According to ML-r2SCAN+rVV10, Na3LiBi4Se8 (space group R-3m) has an electron effective mass of 0.242 m_e.
According to ML-r²SCAN, K₃Sc(BO₃)₂ (space group P4₂mc) has an electron effective mass of 0.67 m_e.
At the ML-r²SCAN level, LaEr2Ga2MoO12 (space group Pca21) shows an electron effective mass of 9.2 m_e.
According to ML-r²SCAN, Ba₂BiAlO₆ (space group R-3m) has an electron effective mass of 0.46 m_e.
At the ML-r²SCAN level, LiScO₂ (space group I-42d) shows an electron effective mass of 0.99 m_e.
At the ML-r²SCAN level, Tl₂Ag(CO₃)₂ (space group C2/m) shows an electron effective mass of 0.87 m_e.
At the ML-r2SCAN+rVV10 level, ordered Mg₃Cd₁.₅Hg₁.₅Ge₂S₁₁ (space group P-1) shows an electron effective mass of 1.06 m_e.
According to ML-r2SCAN+rVV10, C₆H₁₇Br₂I₃O₅Pt (space group P-1) has an electron effective mass of 2.50 m_e.
According to ML-r²SCAN, Cs₂RbGaF₆ (space group Fm-3m) has an electron effective mass of 0.47 m_e.
According to ML-r2SCAN+rVV10, Cs₃RhO₃ (space group Cmcm) has an electron effective mass of 6.1 m_e.
At the ML-r2SCAN+rVV10 level, CsK₂Ag₃As₂ (space group R-3m) shows an electron effective mass of 0.30 m_e.
According to ML-r2SCAN+U, Fr2ZnNiF6 (space group P21/m) has an electron effective mass of 12.9 m_e.